Estimated by a model fitted to DFT

Formula; Method; Remark; Result
cubic PbTe (111) deposited on trigonal BaMg2As2 (0001); surrogate r2SCAN+rVV10; -; ideal work of separation (W_sep) 0.73 J/m²
P21/c MoO2(100) on I4/mmm NbPd3(112); surrogate r2SCAN+rVV10; -; ideal work of separation (W_sep) 2.49 J/m²
cubic Mo3Ge (111) deposited on hexagonal YGa2 (0001); surrogate r2SCAN+rVV10; -; ideal work of separation (W_sep) 3.88 J/m²
orthorhombic SrCaGe (001) deposited on rhombohedral NiBr2 (0001); surrogate r2SCAN+rVV10; -; ideal work of separation (W_sep) 0.53 J/m²
tetragonal SnO2 (101) deposited on orthorhombic SiS2 (100); surrogate r2SCAN+rVV10; -; ideal work of separation (W_sep) 0.26 J/m²
hexagonal Pt2B (0001) deposited on hexagonal Hf5Al3N (0001); surrogate r2SCAN+rVV10; -; ideal work of separation (W_sep) 5.02 J/m²
cubic GaSb (110) deposited on cubic SrCl2 (110); surrogate r2SCAN+rVV10; -; ideal work of separation (W_sep) 0.28 J/m²
Zn (0001)–TiSi-ended Ti5Si3 (0001) interface; surrogate r2SCAN+rVV10; this method has passed no lab check, and failed one on pairs that react; separation work 2.23 J/m²
P63/mmc Re(0001) on R-3m NaN3(11-20); surrogate r2SCAN+rVV10; this method failed a lab check: work of separation; ideal work of separation (W_sep) 0.7 J/m²
W (110)–rutile-structured GeO2 (110) interface; surrogate r2SCAN+rVV10; this method failed a lab check: a work of adhesion's change between two substrates; separation work 2.13 J/m²
Pb(111) on N-ended TaN(0001) (tungsten carbide structure); surrogate r2SCAN+rVV10; this method has passed no lab check, and failed one on pairs that react; separation work 1.61 J/m²
Os (0001)–CdF2 (110) interface; surrogate r2SCAN+rVV10; this method failed a lab check: a work of adhesion's change between two substrates; separation work 1.28 J/m²
hexagonal CuS (0001) deposited on fcc Al (110); surrogate r2SCAN+rVV10; -; ideal work of separation (W_sep) 1.63 J/m²
Fd-3m YPt2(111) on R-3m Y2C(0001); surrogate r2SCAN+rVV10; -; ideal work of separation (W_sep) 3.49 J/m²
L12 VRh3 (100) deposited on spinel MgIn2S4 (100); surrogate r2SCAN+rVV10; this method failed a lab check: work of separation; ideal work of separation (W_sep) 2.42 J/m²
Ir(111) on NbSi2(0001) (C40 structure); surrogate r2SCAN+rVV10; this method has passed no lab check, and failed one on pairs that react; separation work 4.84 J/m²
fcc Cu (100) deposited on rhombohedral RbPrSe2 (10-14); surrogate r2SCAN+rVV10; this method failed a lab check: work of separation; ideal work of separation (W_sep) 1 J/m²
Pm-3m TiRu(100) on Pnma BaCu2Se2(001); surrogate r2SCAN+rVV10; this method failed a lab check: work of separation; ideal work of separation (W_sep) 3.04 J/m²
CsCl-type TbZn (100) deposited on hexagonal Sr (10-10); surrogate r2SCAN+rVV10; -; ideal work of separation (W_sep) 1.39 J/m²
Pm-3m CsBr(110) on Fm-3m LiCl(100); surrogate r2SCAN+rVV10; -; ideal work of separation (W_sep) 0.27 J/m²
1T-PdTe2 (0001) deposited on cubic BAs (110); surrogate r2SCAN+rVV10; this method failed a lab check: work of separation; ideal work of separation (W_sep) 0.62 J/m²
Sb (0001)–PbWO4 (001) interface; surrogate r2SCAN+rVV10; this method failed a lab check: a work of adhesion's change between two substrates; separation work 0.31 J/m²
Ccce AuSn4(001) on P63/mmc Mg(0001); surrogate r2SCAN+rVV10; -; ideal work of separation (W_sep) 1.21 J/m²
rhombohedral HgIn (10-14) deposited on orthorhombic RuB2 (100); surrogate r2SCAN+rVV10; -; ideal work of separation (W_sep) 1.85 J/m²